Surrogate-model predictions

We ran ML-r2SCAN on the +3 state of Sb(i) in silicon and found that its migration energy is 1.5 eV.
We ran surrogate HSE06 on a F interstitial beside O on the Al site in θ-Al2O3 and found that its binding energy for all-neutral constituents is 3.66 eV.
When Sc(i)^+1 in SiC (4H) is calculated with ML-r2SCAN, the migration energy is 2.64 eV.
We ran ML-predicted HSE06 on substitutional Zn on the Ga sublattice beside a Ba_Ga substitution in beta-Ga2O3 and found that its energy gain upon Ba_Ga(-1) + Zn_Ga(-1) → Ba_Ga–Zn_Ga(-2) is -0.27 eV.
We ran ML-estimated r2SCAN on Cr in interstitial configuration [+1] in monoclinic HfO2 and found that its migration enthalpy is 2.92 eV.
We ran surrogate HSE06 on Y in place of one W atom beside an In_W substitution in 2H-WS2 (P63/mmc) and found that its binding energy (positive if they attract) (In_W(-2) + Y_W(-1) → In_W–Y_W(-3)) is -0.84 eV.
When Ti on Si's site next to W on Si's site in sinoite (Si2N2O) is calculated with ML-HSE06 (remark: shallow levels aren't counted), the ε(0/-1) measured down from the conduction band edge is 2.27 eV.
We ran estimated HSE06 on a complex of substitutional niobium on the lanthanum sublattice and substitutional strontium on the lanthanum sublattice in hexagonal La2O3 (P-3m1) (remark: shallow levels aren't counted) and found that its thermodynamic charge transition level (+1/0) from the valence band is 3.77 eV.
When the +2 state of diffusing W interstitials in In2O3 (Ia-3) (bixbyite) is calculated with estimated HSE06, the migration enthalpy is 1.87 eV.
When Ca in place of one Zr atom beside B substituting for Zr in monoclinic ZrO2 is calculated with ML-estimated HSE06, the binding energy in the neutral charge state is 1.45 eV.
We ran ML-HSE06 on the Lu_Ga-Mg_Ga pair in wurtzite GaN and found that its complex binding energy, Lu_Ga(0) + Mg_Ga(0) → Lu_Ga–Mg_Ga(0) is 0.09 eV.
We ran ML-estimated HSE06 on Lu substituting for Hf next to W substituting for Zr in HfZrO4 (Pc) (an ordered alloy) and found that its binding energy of the complex formed via Lu_Hf(-1) + W_Zr(-1) → Lu_Hf–W_Zr(-2) is -0.07 eV.
We ran surrogate HSE06 on the Na interstitial paired with the Li interstitial at nearest-neighbour distance in β-Si3N4 (P63/m) and found that its binding energy with the Fermi level at mid-gap is -0.47 eV.
When a complex of a sodium atom occupying a beryllium site and a vacancy on the beryllium site in wurtzite BeO (P63mc) is calculated with surrogate HSE06, the Fermi-level-dependent binding energy at mid-gap is -0.83 eV.
We ran ML-HSE06 on substitutional F on the O sublattice paired with Fe in place of one Mg atom in MgO (Fm-3m) and found that its binding energy of the neutral pair is 1.39 eV.
When the N-on-O substitution paired with interstitial Fe at nearest-neighbour distance in alpha-quartz SiO2 is calculated with estimated HSE06, the binding energy (positive if they attract) (Fermi level at the valence band's top) is -0.11 eV.